Estimates, from a fitted model

# ML-estimated electron effective mass [m_e]; ML-estimated formation enthalpy per atom [eV/at.]; ML-estimated fusion temperature [K]; ML-estimated bulk modulus B [GPa]; ML-estimated thermal conductivity [W/(m K)]
HgIn2O4 is 0.182 -1.51 1652 155 6.7
Cd2Si is 0.155 0.02 854 63 7.4
HgPRb (space group P63/mmc) is 0.082 -0.38 862 30.6 1.79
MgSnAs2 is 0.081 -0.37 1051 54 5.6
Pb0.91Sn0.09Se is 0.0477 -0.49 1280 52 1.32
Ca4PtHf3O12 is 1.12 -3.23 2339 163 2.32
lithium ytterbium sulfide (space group I41md) is 1.71 -2.03 1684 62 2.72
AgAl0.7Y0.3Se2 is 0.210 -0.91 1233 53 0.347